Learned estimates of DFT results for known or invented materials (not simulated directly):

| compound | space group | method | ε2 at 0.75 eV excluding the intraband (Drude) term |
|---|---|---|---|
| Ba₂CuO₄ | No. 44 | ML-r2SCAN+U | 3.62 |
| Ca₂RhIn₈ | No. 123 | ML-r2SCAN | 67 |
| Mg₈Al₁₈Ag₅Pt₄ | No. 141 | ML-r2SCAN | 70 |
| HoCo2In | Pmma | ML-r2SCAN | 44.1 |
| Si₂Zr₃NbN₆ | No. 12 | ML-r2SCAN | 36.6 |
| Nb₃Sb | No. 194 | ML-r2SCAN | 61 |
| RbSi₃Ni₁₃As₄ | No. 47 | ML-r2SCAN | 39.3 |
| Mn₂In₅Fe₅Pt₄ | No. 221 | ML-r2SCAN | 43.9 |
| AuGaSi | No. 216 | ML-r2SCAN | 28.4 |
| GdZn₁₂ | No. 139 | ML-r2SCAN | 48.0 |
| Ga₂Ag₄MoPt₉Au₂ | No. 109 | ML-r2SCAN | 56 |
| La₈RhMn₂ | No. 12 | ML-r2SCAN | 61 |
| HoPtSi | No. 62 | ML-r2SCAN | 23.0 |
| Ta4Rh9Pt7 | P4/mmm | ML-r2SCAN | 59 |
| Ba₆Sb₂Ru₇Pt₂Rh | No. 65 | ML-r2SCAN | 23.6 |
| Sc₂Rh₃Al | No. 194 | ML-r2SCAN | 53 |
| SrNi₂Sn₂ | No. 129 | ML-r2SCAN | 43.4 |
| BaCa₆Mg₆ | No. 160 | ML-r2SCAN | 46.9 |
| Y₃In₄Si₂ | No. 12 | ML-r2SCAN | 32.5 |
| Hf₅TiC₆ | No. 123 | ML-r2SCAN | 28.6 |
| Ba6Sr2Zn9In4Bi3 | C2 | ML-r2SCAN+rVV10 | 25.8 |
| MoCo₃Ni₃ | No. 11 | ML-r2SCAN | 73 |
| CrW₃Mo₈ | No. 71 | ML-r2SCAN | 34.8 |
| Mg₃Pd₇As₄ | No. 12 | ML-r2SCAN | 45.2 |